Estimated by a model fitted to DFT

1. CdTe, vacancy-mediated La_Cd (V_Cd partner) in the -1 charge state, zinc-blende: estimated r2SCAN migration barrier 1.46 eV
2. GeO2 (space group P42/mnm), Pd in interstitial configuration in charge state +2, rutile: ML-predicted HSE06 migration barrier 0.99 eV
3. α-quartz SiO2, mobile interstitial Br in the +1 charge state: ML-estimated HSE06 rate-limiting migration barrier 0.58 eV
4. wurtzite GaN, +3 state of the Pd interstitial: surrogate r2SCAN activation energy for migration 1.24 eV
5. hexagonal La2O3, interstitial Lu atoms [+1]: ML-r2SCAN activation energy for migration 1.14 eV
6. SiC, -1 state of Cl_C + V_C complex, 4H: estimated r2SCAN kinetic barrier to long-range diffusion 3.76 eV
7. AlN (space group P63mc), interstitial As diffusion, wurtzite, charge 0: ML-r2SCAN kinetic barrier to long-range diffusion 1.17 eV
8. zircon, ZrSiO4, Ti(i), q = 0: estimated HSE06 energy barrier for diffusion (excluding formation) 0.6 eV
9. Y2O3, S_O–V_O complex in charge state 0, bixbyite: surrogate r2SCAN migration barrier 2.81 eV
10. Mo (space group Im-3m), vacancy-mediated O diffusion, bcc, on Mo's site, paired with a vacancy of Mo: estimated r2SCAN diffusion barrier 1.28 eV
11. HfO2 (space group P21/c), Si migration by the vacancy mechanism, monoclinic, on O's site, paired with a vacancy of O, charge -2: ML-predicted r2SCAN migration enthalpy 3.39 eV
12. Sc2O3, interstitial Pd carrying total charge +2, bixbyite: ML-r2SCAN long-range migration barrier 1.89 eV
13. In2O3 (space group Ia-3), W migration by the interstitial mechanism, bixbyite, charge +3: ML-r2SCAN migration energy 1.75 eV
14. rhombohedral LiTaO3, Br_O-V_O pair [+3]: ML-predicted r2SCAN activation energy for migration 2 eV
15. GaSb (space group F-43m), C migration by the interstitial mechanism, zinc-blende, charge +2: ML-HSE06 activation energy for migration 0.99 eV
16. tetragonal SrTiO3, interstitial Ni, q = +2: ML-estimated HSE06 rate-limiting migration barrier 2.04 eV
17. C (space group Fd-3m), interstitial Ag carrying total charge 0, diamond-cubic: ML-predicted HSE06 migration barrier 3.63 eV
18. Y3Al5O12 (space group Ia-3d), interstitial cobalt diffusion, garnet, charge +2: ML-r2SCAN activation energy for migration 0.73 eV
19. Al2O3, Ni_int^+1, corundum: ML-predicted HSE06 diffusion barrier 2.11 eV
20. Ga2O3, -3 state of Ni substituting Ga and migrating via a Ga vacancy, β-phase: estimated HSE06 migration barrier 1.94 eV
21. TaC (space group Fm-3m), Re_C–V_C pair, rock-salt: ML-estimated r2SCAN hopping barrier for long-range diffusion 4.19 eV
22. MgO (space group Fm-3m), Sc migration by the interstitial mechanism, rock-salt, charge +3: ML-predicted r2SCAN long-range migration barrier 2.33 eV
23. Cu2O (space group Pn-3m), interstitial B diffusion, cuprite, charge -1: ML-predicted r2SCAN migration energy 1.15 eV
24. TiC, Y substituting Ti and migrating via a Ti vacancy, rock-salt: estimated r2SCAN migration enthalpy 4.99 eV